Estimates, from a fitted model

Columns: ML-estimated melting point [kelvin]; ML-estimated Young modulus [GPa]
FeClF<sub>6</sub> = 359 26.8
Y2Rh17 = 2064 272
Eu<sub>26</sub>Ru<sub>8</sub>Sb<sub>9</sub> = 1245 55
TlV3Se8 = 1084 40.7
TmGaSn = 1311 100
CrCu<sub>3</sub> (space group I4/mmm) = 1283 134
NI<sub>3</sub> = 306 13.7
AlMo = 2055 246